A fitted model's guesses for known or invented materials (not calculations)

compound, symmetry, case, theory, remark, result
amorphous In80Si14Ni6 oxide, -, -, ML-r²SCAN with HSE06's shift, a learned potential made the glass; this method failed a lab check, predicted Tauc gap 2.42 eV
orthorhombic SnSe₂, No. 72, "(110) facet, from the bulk band edges", ML-hybrid DFT (HSE06), -, ionization potential 6.47 eV
β-Ga₂O₃/β-Al₁.₅Ga₀.₅O₃ heterojunction (substrate: β-Al₀.₂₅In₀.₂₅Ga₁.₅O₃(2̄01)), -, -, an ML model of a dielectric-dependent hybrid+SOC, this method failed a lab check, E_c(second layer) - E_c(first layer) 1.17 eV
tetragonal TaMnIrZn, No. 119, -, ML-DFT (PBEsol), -, rigidity modulus 77 GPa
tetragonal CuAl₃As₂Se₂, No. 115, "N(Se) defect, in the growth that favours it most", ML-r²SCAN with HSE06 band edges, further charges may be stable, E_form (E_F at midgap) 2.36 eV
NaHf3C4, Cmmm, "neutral C vacancy, C-rich", ML-DFT (r2SCAN), -, defect formation enthalpy ΔH_f -0.15 eV
melt-quenched amorphous Se₀.₆₄Ga₀.₂₁Te₀.₁₅, -, -, ML-DFT (r2SCAN), a learned potential made the glass, zero-frequency dielectric constant 15.8
tetragonal Sc₅Tl₃, No. 140, -, ML-r²SCAN+rVV10, -, predicted energy gap 0.00 eV
melt-quenched amorphous Ta₀.₅₃Hf₀.₄₇Ox, -, -, ML-r²SCAN+rVV10, a learned potential made the glass, formation energy -3.34 eV atom⁻¹
Zn3Au2, I4/mmm, (100) surface, ML-r²SCAN+rVV10, -, surface energy σ 1.15 J m⁻²
CuBe2BSe4, I-42m, -, ML-r²SCAN+rVV10, -, heat of formation -0.54 eV atom⁻¹
Au, -, isolated In solute atom, ML-DFT (r2SCAN), -, solution energy E_sol (elemental solute reference) -0.61 eV